formula  symmetry  system  theory  remark  result
amorphous La45Si45Co10 oxide  -  -  ML-r2SCAN+rVV10  a learned potential made the glass  mass density (ρ) 4.73 g/cc
interface of BaHfxTi1−xO3 (x = 0.75) with PbZrxHf1−xO3 (x = 0.5) on a (001) PbSnO3 substrate  -  -  an ML model of a dielectric-dependent hybrid + SOC  this method failed a lab check  conduction-band edge of the second layer above that of the first layer -0.07 eV
PtY  No. 221  (211) slab  ML-r²SCAN  -  WF 3.11 eV
YIn2Cu3Pt  Pmm2  -  ML-r²SCAN  -  predicted Eg 0.00 eV
non-crystalline Ga0.28Sb0.15Te0.57  -  -  ML-r²SCAN  a learned potential made the glass  εs 22.0
magnesium fluorosilicate  No. 149  native fluorine interstitial (F_i), growth conditions giving the lowest defect formation energy  ML-r2SCAN with HSE06 band edges  further charges may be stable  E_form (EF at midgap) 2.00 eV
Ir7MoN16  No. 1  neutral iridium vacancy defect (VIr), Ir-rich regime  ML-r²SCAN  -  ΔEf 1.85 eV
TaScN2  No. 194  neutral nitrogen vacancy defect (VN), N-rich regime  ML-r²SCAN  -  ΔEf 4.56 eV
non-crystalline Si0.59Al0.21La0.2O1.795  -  -  ML-HSE  a learned potential made the glass  predicted band gap including tail states 5.70 eV
non-crystalline Al0.39Sc0.31Zr0.3O1.65  -  -  ML-r²SCAN  a learned potential made the glass  εs 16.7
NiAs2 on AlN(0001)  -  -  ML-r²SCAN  -  interfacial energy γ 2.18 J/m²
Be2VN3  No. 36  -  ML-HSE06 with spin-orbit coupling where it matters, over all directions  -  electron effective mass 0.90 m_0
α-AlAsO4 (0001) grown on tetragonal InGaP2 (112) [zincblende (110)]  -  -  ML-r2SCAN+rVV10  this method failed a lab check  work of separation W_sep 0.82 J/m²
ZnNiTiO4  P4122  at 300 K  ML-r2SCAN+U  -  κ_lat without phonon-isotope scattering 12.0 W/(m K)
ScRh2Tl  No. 225  (211) slab  ML-r²SCAN  -  surface energy γ 1.63 J/m²
1L TiS3 supported on Cr (110)  -  -  ML-r2SCAN+rVV10 with HSE06 band edges  this method failed a lab check  n-type Schottky barrier -0.05 eV
CuAu (101)/MgCO3 (10−14) interface  -  -  ML-r2SCAN+rVV10 with HSE06 band edges  -  n-type Schottky barrier 3.09 eV
amorphous Fe₅₄Zr₁₈P₁₄Cr₁₄  -  -  ML-r²SCAN  a learned potential made the glass; the modulus is about 15% above a fully relaxed glass's  Young's modulus 125 GPa
KPbSb  No. 186  -  ML-r²SCAN  -  predicted Eg 0.45 eV
ordered In0.25Ga0.75As  No. 215  arsenic antisite on the gallium site (AsGa)  ML-r2SCAN+rVV10 with HSE06 band edges  further charges may be stable  E(+/0) - E_VBM 0.72 eV
Y7Zn7In28Ir2Os  No. 51  -  ML-r²SCAN  -  bulk modulus K 73 GPa
CaUMo4O16  No. 13  -  ML-r²SCAN  -  electron effective mass 25.0 m_0
YIrBa2  No. 62  -  ML-GGA-PBEsol  -  formation energy -0.24 eV atom⁻¹
lanthanum oxyfluoride  No. 166  substitutional carbon impurity at the oxygen site (CO), growth conditions giving the lowest defect formation energy  ML-r2SCAN with HSE06 band edges  further charges may be stable  E_form (EF at midgap) 3.44 eV